Approximate values: calculated results with some random noise added.

Here the E_bind (positive = bound) for neutral defects for La_Zr-F_O in baddeleyite (ZrO2) is given by approximate HSE06 hybrid DFT as about 4.4 eV.
The E_bind (positive = bound) for neutral defects that approximate HSE06 hybrid DFT assigns to Si_Ga-O_N in wurtzite GaN (#186) is about -0.74 eV.
If you need the E_bind (positive = bound) for neutral defects for Ca on Zr's site next to Ga on Zr's site in monoclinic ZrO2 (P21/c) (remark: the host may rearrange around Ca_Zr–Ga_Zr(0); the host may rearrange around Ca_Zr(0)), approximate HSE06 hybrid DFT gives about 0.92 eV.
Within the approximate HSE06 hybrid DFT approximation, the E_bind (positive = bound) for neutral defects for V_O-C_Al in corundum (Al2O3) (remark: C_Al–v_O can rearrange into a lower defect) takes the value 2.57 eV.
Result for Cl on O's site next to Ge on Zr's site in monoclinic ZrO2 (P21/c), approximate HSE06 hybrid DFT level, E_bind (positive = bound) for neutral defects: about 2.0 eV.
With exchange and correlation described by approximate HSE06 hybrid DFT, the E_bind (positive = bound) for neutral defects for H_i-Si_Ge in argutite (GeO2) is about 0.81 eV.
The value we adopt for the approximate HSE06 hybrid DFT E_bind (positive = bound) for neutral defects of Ti_Al-Ca_Al in alpha-Al2O3 is 3.55 eV.
Modelling N_O-F_O in Si2N2O (#36) (remark: the host may rearrange around F_O(0)) with approximate HSE06 hybrid DFT, one finds that the E_bind (positive = bound) for neutral defects is 3.0 eV.
The table lists the approximate HSE06 hybrid DFT E_bind (positive = bound) for neutral defects for Zn_Si-Al_Si in c-Si as 1.4 eV.
Next is Sn_In-Ga_Zn in InGaZnO4 (#10, alloy in an ordered configuration), where approximate HSE06 hybrid DFT puts the E_bind (positive = bound) for neutral defects at about -0.27 eV.
We consider In_Ga-Fe_Ga in β-Ga2O3 (#12), for which the approximate HSE06 hybrid DFT E_bind (positive = bound) for neutral defects is -0.1 eV.
What does approximate HSE06 hybrid DFT give for the E_bind (positive = bound) for neutral defects of Ta_W-Cl_S in 2H-WS2 (#194)? about 1.52 eV.
For O_i-B_Si in Si-I, the E_bind (positive = bound) for neutral defects at the approximate HSE06 hybrid DFT level of theory is 0.87 eV.
The approximate HSE06 hybrid DFT E_bind (positive = bound) for neutral defects for Sc_Hf-S_O in monoclinic HfO2 (#14) (remark: a level of S_O–Sc_Hf may be missing) is 1.5 eV.
Going by approximate HSE06 hybrid DFT, the E_bind (positive = bound) for neutral defects for V_Ga-Sn_In in CuAu-I ordered In0.5Ga0.5As (alloy in an ordered configuration) (remark: Sn_In–v_Ga can rearrange into a lower defect; v_Ga can rearrange into a lower defect) should be 0.55 eV.
Here the E_bind (positive = bound) for neutral defects for Na on Sn's site next to a vacancy of Sn in alpha-SnO (P4/nmm) is given by approximate HSE06 hybrid DFT as 0.2 eV.
We consider Ca on Ga's site next to Li on Ga's site in wurtzite GaN (P63mc) (remark: the host may rearrange around Ca_Ga–Li_Ga(0)), for which the approximate HSE06 hybrid DFT E_bind (positive = bound) for neutral defects is about 1.87 eV.
